Al$_2$La$_2$GeS$_8$ (No. 36), (010) slab, from the bulk band edges; ML-HSE06; ionization potential: 7.04 eV
Al$_{10}$Ca$_9$Sr$_6$O$_{30}$ (No. 161); ML-r²SCAN and HSE06; static dielectric constant: 12.3
Ag$_2$GeTe$_2$O (No. 36), (110) slab, from the bulk band edges; ML-r²SCAN+rVV10; ionization potential: 5.14 eV
Zr$_2$Gd$_2$O$_7$ (No. 5), O$_{\mathrm{i}}$ migration, ion charge: -2, path: the easiest; ML-HSE06 on a learned potential's paths; migration barrier: 1.38 eV
Sr$_6$Mg$_2$Si$_3$SnGe$_4$P$_{16}$ (No. 82), phosphorus-site vacancy (V$_{\mathrm{P}}$); ML-r²SCAN with HSE06 band edges (remark: further charges may be stable); transition level above valence band (0/-1): 1.16 eV
Ca$_8$Te$_6$Pt (No. 148); ML-r2SCAN; formation energy: -1.57 eV/atom
In$_{0.125}$Al$_{0.875}$Sb/In$_{0.5625}$Ga$_{0.4375}$As$_{0.75}$Sb$_{0.25}$ heterostructure (substrate: InAs(001)); ML-HSE06+SOC (remark: this method failed a lab check); electron barrier from the first layer into the second: -1.17 eV
Nb$_2$Te$_6$Cl (2L); ML-r²SCAN+rVV10 (remark: this method failed a lab check); work of separation: 0.319 J/m²
InGaP$_2$(001)/VCoSi interface; ML-r²SCAN with HSE06 band edges (remark: this method failed a lab check); electron barrier: 0.84 eV
MnAs$_7$H$_{25}$C$_{17}$O$_3$ (No. 140); ML-r²SCAN+rVV10; electron effective mass: 2.30 m_e
OsGdRa$_2$O$_6$ (No. 225); ML-HSE06; estimated band gap: 1.95 eV
Pr$_2$CoZn$_2$ (No. 71); ML-r²SCAN, quasi-harmonic to first order; mean linear thermal expansion at 300 K by r2SCAN: 14.7 10⁻⁶/K